Output of a DFT surrogate for possibly hypothetical materials

Calculations on C2 Nb2 Ti1 (No. 71) with ML-r²SCAN yield a vib. free energy (298 K) of 48 meV/atom.
Calculations on Mg2 O4 S2 (No. 12) with ML-r²SCAN yield a vib. free energy (298 K) of 49 meV/atom.
With ML-r²SCAN, we obtain for Al2 O7 Ta1 Y1 (No. 13) a vib. free energy (298 K) of 59 meV/atom.
Calculations on VZnInWF9 (R-3) with ML-r²SCAN+U yield a vib. free energy (298 K) of -3 meV/atom.
With ML-r²SCAN, we obtain for Au3 Gd1 O12 Sc4 (No. 204) a vib. free energy (298 K) of 37 meV/atom.
With ML-r²SCAN, we obtain for Bi5Ti2O12 (C2/m) a vib. free energy (298 K) of 13 meV/atom.
Calculations on Al3 Sc4 Te1 (No. 65) with ML-r²SCAN yield a vib. free energy (298 K) of -7 meV/atom.
Calculations on Ba1 Rh2 Si2 (No. 139) with ML-r²SCAN yield a vib. free energy (298 K) of -9 meV/atom.
With ML-r²SCAN, we obtain for N8 Ti6 Y1 (No. 60) a vib. free energy (298 K) of 54 meV/atom.
With ML-r²SCAN, we obtain for Cd1 La1 Ni4 (No. 216) a vib. free energy (298 K) of -29 meV/atom.
With ML-r²SCAN+rVV10, we obtain for Ba1 Cu1 Sc1 Se2 Te5 Zn4 (No. 2) a vib. free energy (298 K) of -51 meV/atom.
Calculations on H1 Li1 O4 Se1 (No. 14) with ML-r²SCAN+rVV10 yield a vib. free energy (298 K) of 84 meV/atom.
With ML-r²SCAN, we obtain for Ac6 Al2 O1 (No. 225) a vib. free energy (298 K) of -69 meV/atom.
With ML-r²SCAN+U, we obtain for Ba1 F2 Mn1 O3 S1 (No. 176) a vib. free energy (298 K) of 26 meV/atom.
Calculations on Gd1 O4 Ta1 (No. 15) with ML-r²SCAN yield a vib. free energy (298 K) of 37 meV/atom.
Calculations on C7H5NO4 (No. 139) with ML-r²SCAN yield a vib. free energy (298 K) of 173 meV/atom.
With ML-r²SCAN, we obtain for ZrTi2Fe9 (Pnnm) a vib. free energy (298 K) of -2 meV/atom.
Calculations on Zn2TeSe (P3m1) with ML-r²SCAN yield a vib. free energy (298 K) of -40 meV/atom.
Calculations on Al3 C1 Zr3 (No. 227) with ML-r²SCAN yield a vib. free energy (298 K) of 13 meV/atom.
With ML-r²SCAN, we obtain for Bi1 Lu1 Ni1 (No. 216) a vib. free energy (298 K) of -43 meV/atom.
With ML-r²SCAN+U, we obtain for Mn2 Ni1 O4 (No. 10) a vib. free energy (298 K) of 47 meV/atom.
Calculations on Bi16 Sr5 Ti20 Zn24 (No. 1) with ML-r²SCAN+U yield a vib. free energy (298 K) of -37 meV/atom.
Calculations on Cs1 F7 Sb2 (No. 14) with ML-r²SCAN+rVV10 yield a vib. free energy (298 K) of -12 meV/atom.
With ML-r²SCAN, we obtain for Ba6 Ca1 Mg1 (No. 139) a vib. free energy (298 K) of -91 meV/atom.